Estimated by a model fitted to DFT

When Cl on C's site next to interstitial vanadium (V, which isn't a vacancy) in 4H-SiC [P63mc] is calculated with ML-HSE06 (remark: shallow levels aren't counted), the (+1/0) CTL above the VBM is 2.31 eV.

When an yttrium-on-indium substitution next to potassium at an interstitial site in InGaZnO4 [P2/m] (atomically ordered alloy) is calculated with ML-HSE06, the pairing energy for Y_In^{0} + K_i^{+1} ⇌ (Y_In–K_i)^{+1} (> 0 is attractive) is 0.09 eV.

We ran ML-estimated HSE06 on a nickel-on-aluminum substitution next to hydrogen at an interstitial site in alpha-Al2O3 [R-3c] and found that its pairing energy for Ni_Al^{-2} + H_i^{-1} ⇌ (Ni_Al–H_i)^{-3} (> 0 is attractive) is -0.07 eV.

We ran estimated HSE06 on a niobium-on-hafnium substitution next to a tantalum-on-hafnium substitution in baddeleyite-type HfO2 and found that its pairing energy for Nb_Hf^{0} + Ta_Hf^{+1} ⇌ (Nb_Hf–Ta_Hf)^{+1} (> 0 is attractive) is 0.06 eV.

We ran ML-predicted r2SCAN on manganese hopping between interstitial positions in ZrO2 [P21/c] (monoclinic, neutral) and found that its migration barrier is 2.45 eV.

We ran surrogate HSE06 on S on P's site next to interstitial K in zinc-blende InP [F-43m] (remark: shallow levels aren't counted) and found that its (+2/0) CTL above the VBM is 1.33 eV.

We ran ML-estimated HSE06 on B on Si's site next to Bi on Ge's site in zinc-blende SiGe [F-43m] (an ordered alloy) and found that its pairing energy for neutral pair from neutral constituents (> 0 is attractive) is 1.66 eV.

We ran estimated HSE06 on Nb on Ge's site next to a vacancy of O in rutile GeO2 [P42/mnm] (remark: shallow levels aren't counted) and found that its (+1/0) CTL above the VBM is 3.63 eV.

We ran estimated HSE06 on a silicon vacancy next to potassium at an interstitial site in diamond cubic Si (remark: shallow levels aren't counted) and found that its (0/−1) CTL above the VBM is 0.69 eV.

When a fluorine-on-arsenic substitution next to a zirconium-on-gallium substitution in zinc-blende GaAs [F-43m] is calculated with estimated HSE06 (remark: shallow levels aren't counted), the (+3/+1) CTL above the VBM is 0.26 eV.

We ran surrogate HSE06 on a tungsten-on-gallium substitution next to a vacancy on the oxygen sublattice in beta-Ga2O3 and found that its pairing energy for W_Ga^{0} + V_O^{0} ⇌ (W_Ga–V_O)^{0} (> 0 is attractive) is 0.46 eV.

We ran surrogate HSE06 on sodium at an interstitial site next to interstitial oxygen in quartz (SiO2) [P3221] (remark: shallow levels aren't counted) and found that its (+1/0) CTL above the VBM is 2.76 eV.